Properties predicted by machine learning.

ML-DFT (r2SCAN) run on CrB contact to AlGaN₂(0001̄) finished: interface energy E_int = 2.79 J m-2
ML-DFT (r2SCAN) run on Ni₂Ge contact to 4H-SiC(0001̄) finished: interface energy E_int = 1.42 J m-2
ML-DFT (r2SCAN) run on Sc2Pt on β-Ga2O3(001) finished: interface energy E_int = -4.26 J m-2
ML-DFT (r2SCAN) run on LaIr₅ contact to Ga₂AsP(001) finished: interface energy E_int = -0.57 J m-2
ML-DFT (r2SCAN) run on Yb contact to diamond(110) finished: interface energy E_int = 3.35 J m-2
ML-DFT (r2SCAN) run on PdGe contact to CdSe(101̄0) finished: interface energy E_int = 0.85 J m-2
ML-DFT (r2SCAN) run on PtAl₂ contact to GaP(100) finished: interface energy E_int = 1.06 J m-2
ML-DFT (r2SCAN) run on ScAs contact to InAs(110) finished: interface energy E_int = 0.73 J m-2
ML-DFT (r2SCAN) run on BeAu contact to ZnS(110) finished: interface energy E_int = 0.56 J m-2
ML-DFT (r2SCAN) run on ZrNi₂Ga contact to GaAs(100) finished: interface energy E_int = 0.44 J m-2
ML-DFT (r2SCAN) run on ScNi5 on Si(111) finished: interface energy E_int = -1.22 J m-2
ML-DFT (r2SCAN) run on ScNi₂ contact to diamond(100) finished: interface energy E_int = 3.31 J m-2